Predictions of a model fitted to DFT:

formula & space group & system & functional & remark & result \\
\hline
InAs0.9375Sb0.0625/InSb on GaSb(001) & - & - & ML-HSE06 with spin–orbit coupling & this method failed a lab check & band offset CBM(second layer) − CBM(first layer) 0.76 eV \\
BiOCl monolayer on a Rh(100) electrode & - & - & ML-r2SCAN+rVV10 with HSE06 band edges & this method failed a lab check & electron injection barrier -0.17 eV \\
In$_{3}$CuSe$_{5}$ & P2$_{1}$, no. 4 & temperature: 300 & ML-r2SCAN+rVV10 & - & Tr(κ$_{L}$)/3 of the isotopically pure material at room temperature (BTE, r2SCAN functional) 2.58 W/(m K) \\
InP$_{3}$–InGaAs$_{2}$(001) interface & - & - & ML-r²SCAN & - & specific interface energy γ$_{i}$ 0.74 J m⁻² \\
amorphous Sc59Sr24Si17 oxide & - & - & an ML model of a learned potential & - & dens. 3.79 g cm⁻³ \\
NbFrB$_{2}$O$_{6}$ & Pmn2$_{1}$, no. 31 & vacant boron site, growth conditions giving the lowest defect formation energy & ML-r2SCAN with HSE06 band edges & further charges may be stable & defect formation energy with E$_{F}$ halfway between the VBM and CBM 3.52 eV \\
Rh3AuBi2Sb6 & R-3 & (10-11) surface & ML-RPBE & - & adsorption energy of OH calculated with the RPBE functional 0.28 eV \\
Os(0001)/Sr-terminated SrVO$_{3}$(001) stack & - & - & ML-r2SCAN+rVV10 & this method failed a lab check & interfacial work of separation 1.20 J m⁻² \\
Be$_{2}$C & Fm$\bar{3}$m, no. 225 & carbon-site aluminum & ML-HSE06 & further charges may be stable & acceptor level (0/−) above E$_{v}$ 1.38 eV \\
ErBO$_{3}$ & P6$_{3}$cm, no. 185 & - & ML-r2SCANh & - & high-frequency relative permittivity 3.16 \\
NaCrO2 & R-3m & - & ML-r2SCAN+U and HSE06 & - & total (electronic + ionic) dielectric constant 8.5 \\
CoAl on α-Ga2O3(0001) & - & - & ML-r²SCAN & - & specific interface energy γ$_{i}$ -1.75 J m⁻² \\
Ti$_{3}$Ga–Si(001) interface & - & - & ML-r²SCAN & - & specific interface energy γ$_{i}$ 0.11 J m⁻² \\
MoSSe monolayer (Se side down) on a NbSe$_{2}$ electrode & - & - & ML-r2SCAN+rVV10 with HSE06 band edges & this method failed a lab check & electron injection barrier 1.73 eV \\
LiZnP & F-43m & - & ML-r²SCAN & - & high-frequency relative permittivity 8.7 \\
OsTi on amorphous ZrO2 with 2 O/nm² between them & - & - & ML-r²SCAN & a learned potential made the glass; this method failed a lab check & EWF 3.90 eV \\
melt-quenched amorphous 53ZrO$_{2}$–40HfO$_{2}$–7GeO$_{2}$ (mol%) & - & - & ML-r2SCAN+rVV10 & a learned potential made the glass & dens. 7.03 g cm⁻³ \\
HfHgO$_{3}$ & R$\bar{3}$c, no. 167 & - & ML-HSE06 & - & heat of formation -2.17 eV per atom \\
RhScCa$_{3}$O$_{6}$ & R$\bar{3}$c, no. 167 & - & ML-r2SCANh & - & predicted band gap E$_{g}$ 3.69 eV \\
cubic SiGe(110) grown on tetragonal SnO$_{2}$(100), lattice match 4 & - & - & ML-r2SCAN+rVV10 & this method failed a lab check & interfacial work of separation 2.18 J m⁻² \\
WS$_{2}$ monolayer on an Y(0001) electrode & - & - & ML-r2SCAN+rVV10 & - & work of separation without relaxation 1.77 J m⁻² \\
Ag & Fm-3m & dilute Sn solute & ML-r²SCAN & - & dissolution energy from the elemental solute 0.04 eV \\
Pt(111)/NbSi$_{2}$(0001) stack & - & - & ML-r2SCAN+rVV10 & this method failed a lab check & interfacial work of separation 5.08 J m⁻² \\
GaReW & P$\bar{4}$, no. 81 & - & ML-PBEsol & - & modulus of rigidity 105 GPa \\
amorphous Fe48La46Ta6 oxide & - & - & ML-r2SCAN+rVV10 & a learned potential made the glass & tensile modulus 85 GPa \\
amorphous Si20Te6As6S68 & - & - & ML-r²SCAN & a learned potential made the glass & ε(0) 5.93 \\
Nb$_{2}$CaO$_{6}$ & Cc, no. 9 & - & ML-r²SCAN & - & total (electronic + ionic) dielectric constant 51.3 \\
C$_{9}$H$_{14}$Br$_{3}$CuO & I$\bar{4}$2d, no. 122 & - & ML-r2SCAN+rVV10 & - & hole effective mass 12.4 mₑ \\
crystalline ZrMoN$_{2}$ in contact with amorphous HfO$_{2}$ & - & - & ML-r²SCAN & a learned potential made the glass & ideal work of separation with unrelaxed surfaces 2.47 J m⁻² \\
Fm-3m Ag(100) on F-43m NbRuSb(110) & - & - & ML-r2SCAN+rVV10 & this method failed a lab check & interfacial work of separation 2.15 J m⁻² \\
(101) Cu$_{4}$Al$_{2}$TiTa$_{2}$Zr surface & P4/mmm, no. 123 & - & ML-r²SCAN & - & surface energy γ 2.22 J m⁻² \\
(021) Sn$_{2}$La surface & Cmcm, no. 63 & - & ML-PBEsol & - & E$_{vac}$ − E$_{F}$ 4.08 eV \\